Wherever a method is named below, the value is a machine-learned estimate of what it would give, not a calculation or measurement. Some random noise has been added.

The estimated HSE06 prediction for the pair binding strength (energy by which the neutral pair lies below its separate neutral constituents) of one Bi atom in place of a host Ge atom adjacent to a single Ti interstitial in germanium is 0.5 eV.
The estimated HSE06 prediction for the pairing energy (isolated neutral defects minus neutral pair, positive if bound) of interstitial Cu as a nearest neighbour of Au on the Ge sublattice in SiGe, ordered as zinc blende (the real alloy is random) is about 1.3 eV.
Property: interstitial binding energy (relative to the existing neutral cluster and a distant neutral interstitial, positive if bound); system: interstitial Ni held at the vacancy-centred Sb2V cluster in silicon; estimated HSE06 value: 2.9 eV.
The defect-defect binding energy for a defect pair in SiGe with P at a site normally held by Si next to Zr substituting for Si (remark: all defects neutral), according to estimated HSE06, is 0.5 eV.
The neutral binding energy (referenced to the two isolated neutral defects, positive if pairing is favoured) obtained with estimated HSE06 for the centre in SiGe resulting from the capture of the Hf interstitial by a single Si vacancy is about 3.10 eV.
For Co at an interstitial site attached to a cluster of three C substituted next to a vacancy in silicon, the sequential binding energy (energy with which the preformed neutral cluster holds one further neutral interstitial) expected from estimated HSE06 is 1.95 eV.
Using estimated HSE06, we find that the total vacancy-dopant binding energy for a dopant-vacancy complex of composition In2V in silicon (remark: all defects neutral) is 3.7 eV.
System: Be on the Ge sublattice next to one Cu atom in an interstitial position in Ge (Fd-3m); functional: estimated HSE06; defect binding energy (pair and separate parts all uncharged, positive means bound): 1.4 eV.
The incremental interstitial binding energy for one Nb atom in an interstitial position attached to a single Sb4V defect in Ge (remark: all defects neutral), according to estimated HSE06, is 1.4 eV.
In the case of the defect in Si made by adding the Ti interstitial to the vacancy-centred P3V cluster, the interstitial binding energy (relative to the existing neutral cluster and a distant neutral interstitial, positive if bound) from estimated HSE06 is 2.3 eV.
Using estimated HSE06, we find that the pair dissociation energy (energy needed to split the neutral pair into isolated neutral defects) for the nearest-neighbour pair of As on a host lattice site and substitutional Sn in Ge is 0.4 eV.
Estimated total binding energy (energy released on assembling the neutral cluster from isolated neutral defects) for a cluster of two Mg and two Al substituted next to a vacancy in Si (Fd-3m) (estimated HSE06): 5.7 eV.
We consider an interstitial N atom in the first coordination shell of an extra Fe atom between lattice sites in SiGe (F-43m), for which the estimated HSE06 pair binding energy (neutral charge states, negative if unbound) is about 1.6 eV.
Within estimated HSE06, the pair binding energy for the first-neighbour pair formed by substitutional Re on the Ge site and Hf occupying one Si site in SiGe (remark: all defects neutral) comes to about 1.8 eV.
